Learned estimates of DFT results for real and hypothetical materials.

compound & functional & contact potential difference Φ(NiSb$_{2}$) − Φ(TbTe) [eV] \\
\hline
NiSb$_{2}$ (010) on a TbTe (100) substrate & ML-r2SCAN+rVV10 & 1.49 \\